Within ML-r²SCAN + spin-orbit coupling, Mg2NbN3 (C2/c) is found to have a valence spin splitting of 0.0 meV.
K3Ca2CdF9 (P-3m1) was studied in ML-r²SCAN + spin-orbit coupling, where its valence spin splitting equals 0.0 meV.
Within ML-r²SCAN + spin-orbit coupling, EuMg3(BF4)8 (P1) is found to have a valence spin splitting of 0.1 meV.
Sr4Nb2O9 (C2/c) was studied in ML-r²SCAN + spin-orbit coupling, where its valence spin splitting equals 0.0 meV.
CoZnTe2 (R3m) was studied in ML-r²SCAN + spin-orbit coupling, where its valence spin splitting equals 0.1 meV.
Within ML-r²SCAN + spin-orbit coupling, PbICl2 (C2/m) is found to have a valence spin splitting of 0.0 meV.
Within ML-r²SCAN + spin-orbit coupling, SrLaLiO3 (P21/m) is found to have a valence spin splitting of 0.0 meV.
TaTi2CuBi2O8 (P2_1/c) was studied in ML-r²SCAN + spin-orbit coupling, where its valence spin splitting equals 0.0 meV.